Estimates from a network trained on simulations for known or invented materials (not simulated directly):

When amorphous Zr63Ti21Mg11Cr5 oxide is calculated with ML-r2SCAN+rVV10 (remark: a learned potential made the glass), the material density is 4.97 g/cm³.
When Li(110) on TiSi(110) (FeB structure) is calculated with ML-r2SCAN+rVV10 (remark: this method failed a lab check), the interfacial cleavage energy is 1.76 J/m2.
We ran ML-r2SCAN+rVV10 on Nb₂CS₂/ML PtSe₂ and found that its energy per unit area to separate the interface into unrelaxed slabs is 0.31 J/m2.
When cubic CdSe(110) with a cubic Ni(110) overlayer is calculated with ML-r2SCAN+rVV10 with HSE06 band edges (remark: this method failed a lab check), the n-SBH is -0.19 eV.
When CdIn₉CuP₄S₉ in R3m, No. 160 is calculated with ML-r2SCAN+rVV10, the shear modulus μ is 23.0 GPa.
When the ZnO/AlGaN (93.75% Al) heterojunction grown on GaN(0001) is calculated with ML-HSE06 + SOC (remark: this method failed a lab check), the valence band discontinuity ΔE_v (positive if higher in the first layer) is 0.59 eV.
We ran ML-DFT-r2SCAN on a neutral Sb vacancy defect in Ni₂Rh₄Sb₂B in I4/mmm, No. 139 (Sb-rich limit) and found that its energy of formation is 2.35 eV.
We ran ML-DFT-r2SCAN on W₄₁Al₄₁Ni₁₀Ge₈ metallic glass (at.%) (remark: a learned potential made the glass) and found that its material density is 10.76 g/cm³.
We ran ML-r2SCAN+rVV10 with HSE06 band edges on an orthorhombic Ba₂ZnBi₂(110)/cubic CoAl₂O₄(111) stack and found that its valence band discontinuity ΔE_v (positive if higher in the film) is 2.91 eV.
We ran ML-r2SCAN+D4 on Rb₂Zn₃CdPd₃Au₃F₂₄ in R-3m, No. 166 and found that its heat of formation is -1.92 eV per atom.
We ran ML-DFT-r2SCAN on the (001) Ba₆MnO₈ surface in Cmcm, No. 63 and found that its surface formation energy is 0.54 J/m2.
We ran ML-r2SCAN+rVV10 with HSE06 band edges on interstitial S in PbIn₂S₄ in Cmcm, No. 63 (at the allowed chemical potentials that minimize its formation energy) (remark: further charges may be stable) and found that its formation energy with the Fermi level at midgap is 1.15 eV.
We ran ML-DFT-r2SCAN on amorphous HfSiO₄ with a crystalline Hf₃TaN₄ metal gate (remark: a learned potential made the glass; this method failed a lab check) and found that its EWF is 4.91 eV.
When amorphous Ti82Y18 oxide is calculated with ML-r2SCAN+rVV10 (remark: a learned potential made the glass), the Young modulus is 124 GPa.
We ran ML-DFT-HSE06 on In17H11IN6 in Cc and found that its predicted energy band gap is 0.00 eV.
We ran ML-r2SCAN with HSE06 band edges on a Fe vacancy defect in Fe₂CdCaS₄ in I-42m, No. 121 (at the allowed chemical potentials that minimize its formation energy) (remark: further charges may be stable) and found that its formation energy with the Fermi level at midgap is 0.69 eV.
When the (101) CaGdMg₂ surface in P4/mmm, No. 123 is calculated with ML-DFT-r2SCAN, the surface formation energy is 0.85 J/m2.
When BaCa₇W₈O₃₂ in P1, No. 1 is calculated with ML-r2SCANh, the predicted energy band gap is 5.40 eV.
We ran ML-DFT-r2SCAN on Ti2Al4Co2Ir5Ru2 in P4/mmm and found that its unscreened plasma frequency is 3.23 eV.
When SrZnCoF7 in Pnma (at 300 K) is calculated with ML-r2SCAN+U, the κ_L (isotopically pure) is 1.27 W/(m·K).
When LuHfNb₈C₃ in P-3m1, No. 164 is calculated with ML-DFT-r2SCAN, the bulk resistivity at room temperature is 55 μΩ·cm.
We ran ML-DFT-HSE06 on amorphous Al69Y31 oxide (remark: a learned potential made the glass) and found that its predicted band gap including tail states is 5.23 eV.
We ran ML-DFT-r2SCAN on NiPd₃Si₄ in Pmc2₁, No. 26 and found that its unscreened plasma frequency is 4.96 eV.
We ran ML-DFT-r2SCAN on the (201) BiTeO₄F surface in C2/m, No. 12 and found that its IP is 7.75 eV.